Properties predicted by machine learning for materials that may not exist

ML-r²SCAN run on Mg4Tl4FeCo3H24 (R3m, no. 160) finished: conduction-band effective mass parallel to the ab plane = 3.2 mₑ
ML-r2SCAN+rVV10 run on CeHBrF (P6_3mc, no. 186) finished: conduction-band effective mass parallel to the ab plane = 35 mₑ
ML-r²SCAN run on Ra3GaSbO7 (I4mm, no. 107) finished: conduction-band effective mass parallel to the ab plane = 0.277 mₑ
ML-r²SCAN run on KAgCrO4 (P31c) finished: conduction-band effective mass parallel to the ab plane = 10.6 mₑ
ML-r²SCAN run on Er6ZnGe2S14 (P3, no. 143) finished: conduction-band effective mass parallel to the ab plane = 1.45 mₑ
ML-r²SCAN run on FrCs2Ag3F18 (R-3, no. 148) finished: conduction-band effective mass parallel to the ab plane = 10.5 mₑ
ML-r2SCAN+rVV10 run on CaNb2Se6 (P-31m) finished: conduction-band effective mass parallel to the ab plane = 0.97 mₑ
ML-r2SCAN+U run on PFe2PaO8 (I-4m2, no. 119) finished: conduction-band effective mass parallel to the ab plane = 16.0 mₑ